The ML-estimated refractive index characteristic of Li2NiPb3Se8 is 3.3.
The ML-estimated refractive index characteristic of Cl4H8N2Sn is 1.8.
The ML-estimated refractive index characteristic of PbMo0.13W0.87O4 is 2.2.